Estimated by a model fitted to DFT

formula  method  remark  work of separation [J m-2]
cubic calcium(100)/tantalum nitride (11-20) (P-62m) interface  ML-r²SCAN+rVV10  -  2.5
I4/mmm HfH2(101) on P-3m1 BaMg2Bi2(10-11)  ML-r²SCAN+rVV10  this method failed a lab check: work of separation  0.86
rhombohedral Ti8C5(0001)/D03 LaMg3(111) interface  ML-r²SCAN+rVV10  -  2.72
interface between cadmium(0001) and diamond-structured carbon(110)  ML-r²SCAN+rVV10  this method failed its lab check  1.56
rhombohedral PdCoO2(0001)/bcc tungsten(110) interface  ML-r²SCAN+rVV10  -  6.09
ferroelectric orthorhombic zirconia(100)/rhombohedral barium hexafluorotitanate (01-12) interface  ML-r²SCAN+rVV10  -  1.16
cubic potassium bromide (100)/rhombohedral Y6WO12(01-12) interface  ML-r²SCAN+rVV10  -  0.7
fcc silver(100)/rhombohedral KNdTe2(10-11) interface  ML-r²SCAN+rVV10  this method failed a lab check: work of separation  0.63
cubic erbium antimonide (100)/tetragonal Ti5Si4(001) interface  ML-r²SCAN+rVV10  -  1.79
β′-NbRu(101)/rock-salt cadmium oxide (100) interface  ML-r²SCAN+rVV10  this method failed a lab check: work of separation  2.78
rhombohedral NaRhO2(10-14)/cubic TbNiSb(110) interface  ML-r²SCAN+rVV10  -  2.22
orthorhombic Cs2Se3(010)/tetragonal neodymium oxybromide (001) interface  ML-r²SCAN+rVV10  -  0.21
fcc actinium(110)/orthorhombic AlInN2(100) [wurtzite (11-20)] interface  ML-r²SCAN+rVV10  this method failed a lab check: work of separation  2.34
tetragonal Hf3Te2(001)/orthorhombic hafnium disilicide (010) interface  ML-r²SCAN+rVV10  -  1.66
orthorhombic titanium monosilicide (110)/body-centered tetragonal indium(110) interface  ML-r²SCAN+rVV10  -  1.66
interface between CuPd(110) and palladium monosilicide (111)  ML-r²SCAN+rVV10  this method has passed no lab check, and failed one on pairs that react  3.12
A15 Nb3Au(110)/orthorhombic barium zinc fluoride (010) interface  ML-r²SCAN+rVV10  this method failed a lab check: work of separation  1.1
cubic cobalt disilicide (111)/orthorhombic titanium monosilicide (001) interface  ML-r²SCAN+rVV10  -  3.54
β-Ta2N(11-2-1)/tetragonal pentatungsten trisilicide (101) interface  ML-r²SCAN+rVV10  -  4.72
Pnma CaZrO3(001) on P42/mnm Bi2MgO6(110)  ML-r²SCAN+rVV10  -  1.64
cubic FeNi3(110)/cubic Ni3Ge(111) interface  ML-r²SCAN+rVV10  -  3.68
α2-Ti3Al(0001)/tantalum nitride (10-10) (P-62m) interface  ML-r²SCAN+rVV10  -  5.79
cubic titanium carbide (100)/tetragonal Cu2CdSiTe4(103) interface  ML-r²SCAN+rVV10  this method failed a lab check: work of separation  0.85
cubic cesium lead chloride (100)/cubic strontium oxide (100) interface  ML-r²SCAN+rVV10  -  0.56
tetragonal iron palladium (101)/fcc aluminum(100) interface  ML-r²SCAN+rVV10  -  3.73
cubic potassium selenide (110)/trigonal MgO2H2(0001) interface  ML-r²SCAN+rVV10  -  0.42
C15 YPt2(110)/cubic rhodium silicide (110) interface  ML-r²SCAN+rVV10  -  3.3
hcp lutetium(0001)/trigonal calcium iodide (0001) interface  ML-r²SCAN+rVV10  this method failed a lab check: work of separation  0.3
cubic silver phosphate (110)/orthorhombic rhodium(III) sulfide (010) interface  ML-r²SCAN+rVV10  -  1.02
cubic dysprosium dihydride (110)/silicon carbide (110) (F-43m) interface  ML-r²SCAN+rVV10  this method failed a lab check: work of separation  2.4
cubic HfRu(110)/cubic rubidium chloride (110) interface  ML-r²SCAN+rVV10  this method failed a lab check: work of separation  0.55
rock-salt neodymium monotelluride (100)/rutile iridium oxide (110) interface  ML-r²SCAN+rVV10  -  3.01